Estimated by a model fitted to DFT

Pm-3m ScPt3(111) on Pmc21 InGaN2(010) [wurtzite (10-10)] was studied in estimated r2SCAN+rVV10 (remark: this method failed a lab check: work of separation), where its work of separation equals 2.58 J/m^2.
Within estimated r2SCAN+rVV10, a film of KO(110) on KH(100) is found to have a work of separation of 0.38 J/m^2.
Within estimated r2SCAN+rVV10, P63/mmc Ti(0001) on R-3m NaHoS2(10-11) (remark: this method failed a lab check: work of separation) is found to have a work of separation of 1.82 J/m^2.
a film of Na(100) on InGaAs2(112) [zincblende (110)] was studied in estimated r2SCAN+rVV10 (remark: this method failed a lab check: work of separation), where its work of separation equals 1.01 J/m^2.
Fm-3m TaN(100) on I41/amd LuPO4(110) was studied in estimated r2SCAN+rVV10 (remark: this method failed a lab check: work of separation), where its work of separation equals 1.01 J/m^2.
a film of NiGe(001) on Ru2B3(10-11) was studied in estimated r2SCAN+rVV10, where its work of separation equals 3.22 J/m^2.
Within estimated r2SCAN+rVV10, a film of ZrAl3(001) on Th2N2Te(101) (remark: this method failed a lab check: work of separation) is found to have a work of separation of 1.1 J/m^2.
Within estimated r2SCAN+rVV10, Fm-3m Rh2P(111) on R-3m Sb(0001) is found to have a work of separation of 1.29 J/m^2.
Within estimated r2SCAN+rVV10, a film of La2O2Se(0001) on tetragonal HfO2(001) is found to have a work of separation of 1.54 J/m^2.
a film of Hf2S(10-12) on InOF(011) was studied in estimated r2SCAN+rVV10 (remark: this method failed a lab check: work of separation), where its work of separation equals 3.24 J/m^2.
Within estimated r2SCAN+rVV10, a film of V(111) on PdAs2(111) is found to have a work of separation of 5 J/m^2.
Within estimated r2SCAN+rVV10, I4/m Ti5Te4(100) on P-3m1 Cs2PtC2(10-10) (remark: this method failed a lab check: work of separation) is found to have a work of separation of 0.31 J/m^2.
Within estimated r2SCAN+rVV10, Fm-3m LaSe(100) on P63/mmc NbSe2(0001) is found to have a work of separation of 1.87 J/m^2.
Within estimated r2SCAN+rVV10, Pb(111)/zircon-type YVO4(110) (remark: this method failed a lab check: a work of adhesion's change between two substrates) is found to have a work of separation of 0.45 J/m^2.
Within estimated r2SCAN+rVV10, I4/mmm Ca4P2O(001) on Pnma BaSi2O5(100) is found to have a work of separation of 0.92 J/m^2.
Within estimated r2SCAN+rVV10, a film of SrMg(100) on LiI(110) (remark: this method failed a lab check: work of separation) is found to have a work of separation of 0.49 J/m^2.
a film of V3Sn(111) on Dy(0001) was studied in estimated r2SCAN+rVV10, where its work of separation equals 3.16 J/m^2.
a film of Mo2N(101) on SnSe(100) (Pnma) was studied in estimated r2SCAN+rVV10 (remark: this method failed a lab check: work of separation), where its work of separation equals 2.61 J/m^2.
Within estimated r2SCAN+rVV10, a film of BiOF(001) on Sr3Ti2O7(001) is found to have a work of separation of 1 J/m^2.
Cmcm Pd3Te2(010) on Pm-3m HfRu(111) was studied in estimated r2SCAN+rVV10, where its work of separation equals 3.48 J/m^2.
Pbcn W2C(010) on R-3m Cs2O(0001) was studied in estimated r2SCAN+rVV10 (remark: this method failed a lab check: work of separation), where its work of separation equals 0.74 J/m^2.
I4/mcm Co2B(101) on P4/nmm HfSiS(001) was studied in estimated r2SCAN+rVV10, where its work of separation equals 1.48 J/m^2.
Within estimated r2SCAN+rVV10, a film of TmAu(100) on Ti5Si3(10-10) is found to have a work of separation of 3.32 J/m^2.
Within estimated r2SCAN+rVV10, Ni(001)/scheelite-type PbWO4(101) (remark: this method failed a lab check: a work of adhesion's change between two substrates) is found to have a work of separation of 1.02 J/m^2.
Within estimated r2SCAN+rVV10, a film of Na2Se(111) on ZrS2(0001) is found to have a work of separation of 0.29 J/m^2.
Within estimated r2SCAN+rVV10, a film of Ta2O5(100) on ZrS2(0001) is found to have a work of separation of 0.28 J/m^2.
Within estimated r2SCAN+rVV10, R-3m KLaO2(0001) on R3m MoS2(0001) is found to have a work of separation of 0.28 J/m^2.
Within estimated r2SCAN+rVV10, a film of LuPd(100) on TmMg(100) is found to have a work of separation of 3 J/m^2.
Within estimated r2SCAN+rVV10, a film of HfSi(210) on ZrSi(010) is found to have a work of separation of 2.88 J/m^2.
P4/mmm TiAlN2(001) [rock salt (100)] on P63/mmc Hf(10-10) was studied in estimated r2SCAN+rVV10, where its work of separation equals 2.94 J/m^2.
a film of tetragonal GeO2(100) on BaMg2As2(10-11) was studied in estimated r2SCAN+rVV10, where its work of separation equals 0.73 J/m^2.
Within estimated r2SCAN+rVV10, a film of Mo3Si(111) on Pr2O2Se(0001) (remark: this method failed a lab check: work of separation) is found to have a work of separation of 2.39 J/m^2.